Compound  Symmetry  System  Functional  Ionization energy [eV]
orthorhombic CrAlO3  Pnma  (201) face  ML-r2SCAN+U  5.82
monoclinic Be2SiO4  Pc  (010) face  ML-r²SCAN  7.71
CuBe2CoO4  I-4  (105) surface  ML-r2SCAN+U  5.13
orthorhombic Cd2MgSe2O  Cmc21  (100) face  ML-r2SCAN+rVV10  6.23
tetragonal Rb6K4IF13  I4/mcm  (100) face  ML-r²SCAN  4.21
Sr3Al2P4  C2/c  (101) surface  ML-r2SCAN+U  3.99
MgSe  P63mc  (10-10) surface  ML-r²SCAN  6.46
orthorhombic CsTeF5  Pnma  (120) face  ML-r2SCAN+rVV10  7.41
tetragonal Be2Y2SiO7  P-421m  (100) face  ML-r²SCAN  6.16
monoclinic KHMn5O4S2  P21/c  (101) face  ML-r²SCAN  3.88
monoclinic SnSO4  P21/c  (011) face  ML-r²SCAN  7.11
monoclinic HfAg2Sr2Se5  C2/m  (10-1) face  ML-r2SCAN+rVV10  5.02
monoclinic W2In14Al21TaN40  Pm  (30-1) face  ML-r²SCAN  4.18
CsNbN2  Pbca  (001) surface  ML-r²SCAN  2.86
hexagonal AlGa3Se4  P63mc  (11-20) face  ML-r²SCAN  5.58
tetragonal Ga2In3As4P  P42/nmc  (201) face  ML-r²SCAN  5.12
tetragonal ZrCaN2  P4/nmm  (001) face  ML-r2SCAN+rVV10  3.21
rhombohedral CuY2LiSe4  R3m  (10-11) face  ML-r²SCAN  4.77
Zn2SbP3  C2/m  (10-1) surface  ML-r2SCAN+rVV10  5.00
monoclinic RbKN2O6  C2/c  (11-1) face  ML-r2SCAN+U  6.28
orthorhombic Na6RbCs2P3  Pmmn  (103) face  ML-r²SCAN  1.80
tetragonal CrMn3Ge4O16  P42/m  (110) face  ML-r2SCAN+U  7.32
monoclinic Na3BGa4  P21/c  (102) face  ML-r²SCAN  3.09
triclinic KSH  P1  (001) face  ML-r²SCAN  4.81
Sb2O5  Cmmm  (111) surface  ML-r2SCAN+rVV10  7.68
orthorhombic Ga7In2LiBaSb10  Pmn21  (010) face  ML-r2SCAN+rVV10  3.77
tetragonal AlBe2CuTe4  I-42m  (102) face  ML-r2SCAN+rVV10  5.21
monoclinic Ge2Te2Rh2Pb4O19  P2/m  (10-1) face  ML-r²SCAN  5.40
tetragonal Ga2CuO4  I41/amd  (001) face  ML-r2SCAN+U  6.36
orthorhombic Ag8GeTe6  Pmn21  (010) face  ML-r²SCAN  5.13
monoclinic VLiS3  P21/c  (011) face  ML-r²SCAN  6.19